{"formula": "X1 oxyorthosilicate-structured La2SiO5(−101)/Pb(111) interface", "xc": "ML-r²SCAN+rVV10", "remark": "this method failed a lab check", "work of separation [J/m²]": 0.49}
{"formula": "molybdenum disilicide-structured WSi2(110)/Pb(111) interface", "xc": "ML-r²SCAN+rVV10", "remark": "this method failed a lab check", "work of separation [J/m²]": 1.51}
{"formula": "Si-terminated W5Si3-structured W5Si3(110)/Pt(111) interface", "xc": "ML-r²SCAN+rVV10", "remark": "this method failed a lab check", "work of separation [J/m²]": 4.19}
{"formula": "Ti-terminated 211 MAX-structured Ti2GaC(0001)/Pt(001) interface", "xc": "ML-r²SCAN+rVV10", "remark": "this method failed a lab check", "work of separation [J/m²]": 6.39}
{"formula": "rock salt-structured SrO(110)/AgMg(110) interface", "xc": "ML-r²SCAN+rVV10", "remark": "this method failed a lab check", "work of separation [J/m²]": 1.36}
{"formula": "δ-MoN-structured MoN(10−11)/CoAl(110) interface", "xc": "ML-r²SCAN+rVV10", "remark": "this method failed a lab check", "work of separation [J/m²]": 3.45}
{"formula": "Ga-terminated 211 MAX-structured Ti2GaC(0001)/CuPd(110) interface", "xc": "ML-r²SCAN+rVV10", "remark": "this method failed a lab check", "work of separation [J/m²]": 3.59}
{"formula": "rock salt-structured NbC(110)/Ti(0001) interface", "xc": "ML-r²SCAN+rVV10", "remark": "this method failed a lab check", "work of separation [J/m²]": 5.63}
{"formula": "antifluorite-structured Na2O(110)/W(110) interface", "xc": "ML-r²SCAN+rVV10", "remark": "this method failed a lab check", "work of separation [J/m²]": 1.71}
{"formula": "Ti(0001) on N-ended Ta2N(−12−11) (ε-Fe2N structure)", "xc": "ML-r²SCAN+rVV10", "remark": "this method failed a lab check", "work of separation [J/m²]": 4.82}
{"formula": "rutile-structured IrO2(110)/CuPd(110) interface", "xc": "ML-r²SCAN+rVV10", "remark": "this method failed a lab check", "work of separation [J/m²]": 2.25}
{"formula": "trigonal boria-structured B2O3(01−11)/Au(111) interface", "xc": "ML-r²SCAN+rVV10", "remark": "this method failed a lab check", "work of separation [J/m²]": 0.32}
{"formula": "lithium niobate-structured LiNbO3(11−20)/Tl(0001) interface", "xc": "ML-r²SCAN+rVV10", "remark": "this method failed a lab check", "work of separation [J/m²]": 0.41}
{"formula": "Ti-terminated 211 MAX-structured Ti2AlC(0001)/Ca(111) interface", "xc": "ML-r²SCAN+rVV10", "remark": "this method failed a lab check", "work of separation [J/m²]": 2.16}
{"formula": "zircon-structured ZrSiO4(100)/CuAu(101) interface", "xc": "ML-r²SCAN+rVV10", "remark": "this method failed a lab check", "work of separation [J/m²]": 0.75}
{"formula": "rhombohedral perovskite-structured LaAlO3(10−14)/K(110) interface", "xc": "ML-r²SCAN+rVV10", "remark": "this method failed a lab check", "work of separation [J/m²]": 0.47}
{"formula": "orthorhombic perovskite-structured LaScO3(001)/Na(110) interface", "xc": "ML-r²SCAN+rVV10", "remark": "this method failed a lab check", "work of separation [J/m²]": 0.63}
{"formula": "rock salt-structured KCl(001)/Mo(110) interface", "xc": "ML-r²SCAN+rVV10", "remark": "this method failed a lab check", "work of separation [J/m²]": 0.43}
{"formula": "orthorhombic perovskite-structured LaGaO3(120)/Rh(111) interface", "xc": "ML-r²SCAN+rVV10", "remark": "this method failed a lab check", "work of separation [J/m²]": 1.56}
{"formula": "scheelite-structured PbWO4(101)/Mo(110) interface", "xc": "ML-r²SCAN+rVV10", "remark": "this method failed a lab check", "work of separation [J/m²]": 1.06}
{"formula": "TiN(001) on BaO(001) (rock salt structure)", "xc": "ML-r²SCAN+rVV10", "remark": "this method failed a lab check", "work of separation [J/m²]": 0.73}
{"formula": "W(110) on SnO2(110) (rutile structure)", "xc": "ML-r²SCAN+rVV10", "remark": "this method failed a lab check", "work of separation [J/m²]": 2.58}
{"formula": "Hf-terminated orthorhombic perovskite-structured SrHfO3(101)/Pb(111) interface", "xc": "ML-r²SCAN+rVV10", "remark": "this method failed a lab check", "work of separation [J/m²]": 0.61}
{"formula": "Si3N4(10−10) (β-silicon nitride type)/Ce(001) interface", "xc": "ML-r²SCAN+rVV10", "remark": "this method failed a lab check", "work of separation [J/m²]": 3.31}
{"formula": "Co(0001) on Mo-ended MoC(0001) (tungsten carbide structure)", "xc": "ML-r²SCAN+rVV10", "remark": "this method failed a lab check", "work of separation [J/m²]": 4.88}
{"formula": "B-terminated aluminium diboride-structured ScB2(11−21)/Nb(110) interface", "xc": "ML-r²SCAN+rVV10", "remark": "this method failed a lab check", "work of separation [J/m²]": 5.24}
{"formula": "Pd-terminated delafossite-structured PdCoO2(0001)/CuAu(101) interface", "xc": "ML-r²SCAN+rVV10", "remark": "this method failed a lab check", "work of separation [J/m²]": 3.73}
{"formula": "TiSi-terminated Mn5Si3-structured Ti5Si3(0001)/Zr(0001) interface", "xc": "ML-r²SCAN+rVV10", "remark": "this method failed a lab check", "work of separation [J/m²]": 3.78}
{"formula": "fluorite-structured ThO2(110)/Cu(001) interface", "xc": "ML-r²SCAN+rVV10", "remark": "this method failed a lab check", "work of separation [J/m²]": 1.06}
{"formula": "wurtzite-structured AlN(10−10)/Ag(111) interface", "xc": "ML-r²SCAN+rVV10", "remark": "this method failed a lab check", "work of separation [J/m²]": 1.50}
{"formula": "Al-terminated γ-LiAlO2-structured LiAlO2(101)/CuAu(101) interface", "xc": "ML-r²SCAN+rVV10", "remark": "this method failed a lab check", "work of separation [J/m²]": 1.16}
{"formula": "AgMg(110) on Pt2Si(112) (ThH2 structure)", "xc": "ML-r²SCAN+rVV10", "remark": "this method failed a lab check", "work of separation [J/m²]": 2.66}